# Surrogate-model predictions for real and hypothetical materials (not simulated directly)

compound	space group	system	method	vacuum work function [eV]
La7ScTi8As8	Cm, monoclinic	(010) surface plane	ML-r2SCAN	3.06
La6ReAu	Pm-3, cubic	(321) surface plane	ML-r2SCAN	2.68